Estimated by a model fitted to DFT

{"formula": "film of Zn(0001) (P63/mmc) on MgGeO3(11-1) (C2/c)", "xc": "ML-predicted r2SCAN+rVV10", "remark": "this method failed a lab check: work of separation", "ideal work of separation (W_sep) [J m⁻²]": 0.79}
{"formula": "film of K(110) on YF3(111) (β-YF3 structure)", "xc": "ML-predicted r2SCAN+rVV10", "remark": "this method failed a lab check: a work of adhesion's change between two substrates", "separation work [J m⁻²]": 0.51}
{"formula": "film of Ho(10-10) (P63/mmc) on NbSb2(20-1) (C2/m)", "xc": "ML-predicted r2SCAN+rVV10", "ideal work of separation (W_sep) [J m⁻²]": 2.49}
{"formula": "film of Nb3Ge(100) (Pm-3n) on Pt(100) (Fm-3m)", "xc": "ML-predicted r2SCAN+rVV10", "ideal work of separation (W_sep) [J m⁻²]": 5.91}
{"formula": "film of PtSb(10-10) (P63/mmc) on CuGaSe2(110) (I-42d)", "xc": "ML-predicted r2SCAN+rVV10", "remark": "this method failed a lab check: work of separation", "ideal work of separation (W_sep) [J m⁻²]": 0.73}
{"formula": "film of Ni3B(010) (Pnma) on PdGe(101) (Pnma)", "xc": "ML-predicted r2SCAN+rVV10", "ideal work of separation (W_sep) [J m⁻²]": 3.88}
{"formula": "P6/mmm TiB2(0001) on P63/mmc ZrNi3(10-10)", "xc": "ML-predicted r2SCAN+rVV10", "ideal work of separation (W_sep) [J m⁻²]": 5.48}
{"formula": "film of Gd2BiO2(103) (I4/mmm) on SnS(100) (Pnma)", "xc": "ML-predicted r2SCAN+rVV10", "remark": "this method failed a lab check: work of separation", "ideal work of separation (W_sep) [J m⁻²]": 0.58}